Rough figures, taken from calculations and perturbed at random

ZrSiO4 (I41/amd), La on Zr's site by approximate DFT-HSE06 => (+1/0) CTL above the VBM 0.05 eV
corundum (Al₂O₃), complex of Ca replacing Al and Hf replacing Al by approximate DFT-HSE06 => binding energy Eb for Ca_{Al}× + Hf_{Al}• → (Ca_{Al}-Hf_{Al})• (positive means attraction) 0.34 eV
monoclinic HfO₂, complex of C replacing O and La replacing Hf by approximate DFT-HSE06 => binding energy Eb for C_{O}′ + La_{Hf}′ → (C_{O}-La_{Hf})′′ (positive means attraction) 0.07 eV
4H-SiC (P63mc), Be on Si's site next to Be on Si's site by approximate DFT-HSE06 (remark: Be_Si–Be_Si(-4) may not be converged; Be_Si–Be_Si can rearrange into a lower defect) => (-3/-4) CTL above the VBM 1.81 eV
bixbyite In2O3 (Ia-3), Hf on In's site next to Ti on In's site by approximate DFT-HSE06 => binding energy Eb for Fermi level at the conduction band minimum (positive means attraction) -0.23 eV
ZnGaInO₄ (P2/m, #10), complex of Sn replacing In and W replacing In, ordered alloy by approximate DFT-HSE06 => binding energy Eb for neutral defects (positive means attraction) -0.71 eV
m-ZrO₂, complex of Ge replacing Zr and Ti replacing Zr by approximate DFT-HSE06 => (+1/0) CTL above the VBM 0.48 eV
CdTe, complex of Na replacing Cd and P replacing Te by approximate DFT-HSE06 (remark: the host may rearrange around Na_Cd–P_Te(0); a lower state of Na_Cd–P_Te(0) may be missing) => binding energy Eb for neutral defects (positive means attraction) 0.73 eV
h-BN, complex of C replacing N and O replacing N by approximate DFT-HSE06 => binding energy Eb for Fermi level at the conduction band minimum (positive means attraction) 0.34 eV
β-Ga₂O₃ (C2/m, #12), complex of Be replacing Ga and the H interstitial by approximate DFT-HSE06 => binding energy Eb for Be_{Ga}× + Hᵢ• → (Be_{Ga}-Hᵢ)• (positive means attraction) 0.37 eV
rhombohedral AlLaO₃, complex of an Al-site vacancy and an O-site vacancy by approximate DFT-HSE06 (remark: the host may rearrange around v_Al–v_O(+3); the host may rearrange around v_Al(+1)) => binding energy Eb for V_{Al}• + V_{O}•• → (V_{Al}-V_{O})••• (positive means attraction) 1.33 eV
α-quartz SiO₂, complex of B replacing Si and Sn replacing Si by approximate DFT-HSE06 => binding energy Eb for neutral defects (positive means attraction) 0.18 eV
GaN, complex of Ca replacing Ga and a Ga-site vacancy by approximate DFT-HSE06 (remark: the host may rearrange around Ca_Ga–v_Ga(0); the host may rearrange around Ca_Ga–v_Ga(-1); Ca_Ga–v_Ga can rearrange into a lower defect) => (0/-1) CTL above the VBM 1.83 eV
Si₂N₂O (Cmc2₁, #36), F hopping between interstitial positions, orthorhombic, q = -1 by approximate DFT-r2SCAN => energy barrier for migration along [0 0 1] 0.8 eV
hafnon (HfSiO₄), complex of P replacing Si and Si on the Hf site by approximate DFT-HSE06 (remark: P_Si–Si_Hf(-4) may not be converged; P_Si–Si_Hf(-5) can rearrange into a lower defect; P_Si–Si_Hf(-5) may not be converged; the host may rearrange around P_Si–Si_Hf(-4)) => (-4/-5) CTL above the VBM 6.19 eV
Ge, complex of substitutional As and substitutional N by approximate DFT-HSE06 => binding energy Eb for As_{Ge}• + N_{Ge}′ → (As_{Ge}-N_{Ge})× (positive means attraction) 1.47 eV
GaSb, complex of Si replacing Sb and a Ga-site vacancy by approximate DFT-HSE06 (remark: Si_Sb–v_Ga can rearrange into a lower defect) => binding energy Eb for Si_{Sb}′ + V_{Ga}′′ → (Si_{Sb}-V_{Ga})′′′ (positive means attraction) -0.93 eV
2H-MoS₂ (P6₃/mmc, #194), complex of a Mo-site vacancy and a Mo-site vacancy by approximate DFT-HSE06 (remark: v_Mo–v_Mo can rearrange into a lower defect) => binding energy Eb for neutral defects (positive means attraction) 2.3 eV
2H-WSe2 (P63/mmc), Re on W's site next to interstitial H by approximate DFT-HSE06 (remark: the donor level of Re_W is probably too deep) => binding energy Eb for Re_{W}• + Hᵢ• → (Re_{W}-Hᵢ)•• (positive means attraction) -0.71 eV
GaAs, complex of Ga on the As site and Sn replacing Ga by approximate DFT-HSE06 (remark: Ga_As–Sn_Ga(+1) can rearrange into a lower defect) => binding energy Eb for Ga_{As}× + Sn_{Ga}• → (Ga_{As}-Sn_{Ga})• (positive means attraction) 0.65 eV
A-type La₂O₃, native O interstitial by approximate DFT-HSE06 (remark: the host may rearrange around O_i(+2)) => (+2/0) CTL above the VBM 1.03 eV
Rh, migration of the Nb_{Rh}–V_{Rh} pair by approximate DFT-r2SCAN => migration barrier in all three dimensions 2.08 eV
SnO₂ (P4₂/mnm, #136), migration of the Si_{Sn}–V_{Sn} pair, rutile, q = -4 by approximate DFT-HSE06 => energy barrier for migration along [0 0 1] 2.46 eV
zinc-blende InP (F-43m), Be on In's site next to Be on In's site by approximate DFT-HSE06 (remark: the host may rearrange around Be_In–Be_In(0)) => (0/-2) CTL above the VBM 0.54 eV